the LaScO₃/La₀.₅Bi₀.₅In₀.₅Y₀.₅O₃ interface, strained to La₀.₅Bi₀.₅LuO₃ (001) was studied in an ML model of a dielectric-dependent hybrid + spin-orbit coupling (remark: this method failed a lab check), where its electron barrier from the first layer into the second equals -1.27 eV. the AgNbO₃/PbZrO₃ interface, strained to K₀.₅Ag₀.₅Ta₀.₇₅Sb₀.₂₅O₃ (001) was studied in an ML model of a dielectric-dependent hybrid + spin-orbit coupling (remark: this method failed a lab check), where its electron barrier from the first layer into the second equals 1.13 eV. Within an ML model of a dielectric-dependent hybrid + spin-orbit coupling, the BaTi₀.₅Ge₀.₅O₃/LaGa₀.₅In₀.₅O₃ interface, strained to SrTiO₃ (001) (remark: this method failed a lab check) is found to have an electron barrier from the first layer into the second of 0.92 eV. the β-Al₀.₇₅Ga₁.₂₅O₃/β-Al₀.₅In₀.₂₅Ga₁.₂₅O₃ interface, strained to β-Al₁.₅In₀.₂₅Ga₀.₂₅O₃ (010) was studied in an ML model of a dielectric-dependent hybrid + spin-orbit coupling (remark: this method failed a lab check), where its electron barrier from the first layer into the second equals -0.61 eV. the NaSbO₃/SrZr₀.₂₅Ti₀.₇₅O₃ interface, strained to KTa₀.₂₅Nb₀.₇₅O₃ (001) was studied in an ML model of a dielectric-dependent hybrid + spin-orbit coupling (remark: this method failed a lab check), where its electron barrier from the first layer into the second equals 1.57 eV. the LaSc₀.₂₅In₀.₇₅O₃/KTaO₃ interface, strained to SrHf₀.₂₅Ti₀.₇₅O₃ (001) was studied in an ML model of a dielectric-dependent hybrid + spin-orbit coupling (remark: this method failed a lab check), where its electron barrier from the first layer into the second equals -2.07 eV. Within an ML model of a dielectric-dependent hybrid + spin-orbit coupling, the Ba₀.₅Ca₀.₅Sn₀.₅Ti₀.₅O₃/NaSbO₃ interface, strained to SrTiO₃ (001) (remark: this method failed a lab check) is found to have an electron barrier from the first layer into the second of -2.36 eV. PbSnO3/Ba0.5Pb0.5ZrO3 on PbZr0.5Sn0.5O3(001) was studied in an ML model of a dielectric-dependent hybrid + spin-orbit coupling (remark: this method failed a lab check), where its electron barrier from the first layer into the second equals 1.36 eV. Within an ML model of a dielectric-dependent hybrid + spin-orbit coupling, the LaGa₀.₂₅Y₀.₇₅O₃/CaZrO₃ interface, strained to SrTiO₃ (001) (remark: this method failed a lab check) is found to have an electron barrier from the first layer into the second of -0.81 eV. Within an ML model of a dielectric-dependent hybrid + spin-orbit coupling, NaTa0.5Nb0.5O3/Ca0.5Pb0.5SnO3 on LaAl0.5Y0.5O3(001) (remark: this method failed a lab check) is found to have an electron barrier from the first layer into the second of 0.50 eV. Within an ML model of a dielectric-dependent hybrid + spin-orbit coupling, the KNbO₃/BiInO₃ interface, strained to NaTaO₃ (001) (remark: this method failed a lab check) is found to have an electron barrier from the first layer into the second of 1.51 eV. the BiGaO₃/LaAlO₃ interface, strained to NaNbO₃ (001) was studied in an ML model of a dielectric-dependent hybrid + spin-orbit coupling (remark: this method failed a lab check), where its electron barrier from the first layer into the second equals 1.26 eV. BaSnO3/BaZr0.75Hf0.25O3 on PrScO3(001) was studied in an ML model of a dielectric-dependent hybrid + spin-orbit coupling (remark: this method failed a lab check), where its electron barrier from the first layer into the second equals 2.10 eV. Within an ML model of a dielectric-dependent hybrid + spin-orbit coupling, the β-Al₀.₇₅In₀.₅Ga₀.₇₅O₃/β-Al₀.₂₅In₀.₅Ga₁.₂₅O₃ interface, strained to β-Al₀.₅In₀.₂₅Ga₁.₂₅O₃ (001) (remark: this method failed a lab check) is found to have an electron barrier from the first layer into the second of -0.22 eV. β-Al0.5Ga1.5O3/β-Al0.75In0.25GaO3 on β-Al0.25In0.25Ga1.5O3(010) was studied in an ML model of a dielectric-dependent hybrid + spin-orbit coupling (remark: this method failed a lab check), where its electron barrier from the first layer into the second equals 0.07 eV. the LaAl₀.₇₅Sc₀.₂₅O₃/K₀.₅Ag₀.₅Ta₀.₇₅Sb₀.₂₅O₃ interface, strained to KNbO₃ (001) was studied in an ML model of a dielectric-dependent hybrid + spin-orbit coupling (remark: this method failed a lab check), where its electron barrier from the first layer into the second equals -2.12 eV.